Ti3Ga3N in Fd-3m, #227 by ML-r²SCAN → F_vib(1000 K) -302 meV per atom
HfTaFeCo in F-43m, #216 by ML-r²SCAN → imaginary relative permittivity (2nk) at 633 nm 21
Ba6Pt3SeO3 in P4/mmm, #123 by ML-r²SCAN+rVV10 → visible light transmittance of a 10 nm film 57 %
SrMg4Sn3BRu4 in P4/mmm by ML-r²SCAN → √⟨v_F²⟩ 4.5 ×10⁵ m/s
Y3Cu2As3 in Cmcm, #63 by ML-r²SCAN → Re(ε) at 633 nm 9
ordered TiFeRhGa0.5Al0.5 in P-4m2, #115 by ML-r²SCAN → FM stabilisation energy against the most favourable competing order -13 meV per magnetic atom
CoBeF4 in P21/c, #14 by ML-r²SCAN+U shifted to the HSE06 gap → lowest photon energy with direct absorption coefficient α_dir ≥ 1 μm⁻¹ 6.1 eV
AuPb2 on α-Ga2O3(0001) by ML-r²SCAN with HSE06 band edges (remark: this method failed a lab check) → p-SBH 3.1 eV
ScAsS3 in Pnma, #62, F_S defect, defect formation energy minimized over growth conditions by ML-r²SCAN+rVV10 with HSE06 band edges (remark: further charges may be stable) → formation energy (charge +1, Fermi level at VBM) -0.3 eV
C2/m SrBi2O4(100) on P42/nmc Zn3P2(100) by ML-r²SCAN+rVV10 → interface dipole potential step ΔV -2.0 eV
Sc4AgAs2Se in P4mm, #99 by ML-r²SCAN → density of states at the Fermi energy 0.47 per eV per atom
amorphous Si–B–N (22 at.% Si, 36 at.% B and 42 at.% N, mass density 2.648 g cm⁻³) by ML-r²SCAN+rVV10 (remark: a learned potential made the glass; the potential biases the coordination) → mean coordination number 3
Ca2Ni2Bi3Sb6 in P42/mmc, #131 by ML-r²SCAN → reflectivity at 633 nm 66 %
Lu5Ta3In4Sb3Pd8 in Fm-3m, #225 by ML-r²SCAN → ρλ 41 ×10⁻¹⁶ Ω m²
Sc4NiAl3 in Aea2 by ML-r²SCAN → ε2^inter(3 eV) 10
CuH13C11N6 in P-1, at 300 K by ML-r²SCAN → constant-volume volumetric heat capacity ρc_v 1.8 MJ/(m³ K)
Y3ZrTaCd3Te7 in P1 by ML-r²SCAN+rVV10 → maximum phonon gap 6 cm^-1
PbNi7Ga16O32 in Cm, #8 by ML-r²SCAN+U → predicted band gap in the presence of spin-orbit coupling 2.2 eV
Y2WO6 (yttrium oxytungstate) in P42/mnm, #136, at T = 300 K by ML-r²SCAN → lattice thermal conductivity along [001] 7 W/m·K
Ru2GeSb in Pmc21, #26 by ML-r²SCAN → αs (opaque sample) 52 %
Sc4RhZn2Ga in R-3m by ML-r²SCAN → reflection dip wavelength λ_dip 472 nm
Ce3Ga3Bi4 in I-43d, #220, at T = 300 K by ML-r²SCAN+rVV10 → median free path of the heat carriers 44 nm
CaScCuPt in F-43m, #216 by ML-r²SCAN → cohesive energy with SOC 4.4 eV atom⁻¹
TaNb2Rh in Ama2, #40 by ML-r²SCAN → bare conduction-electron plasma energy Ep 3.9 eV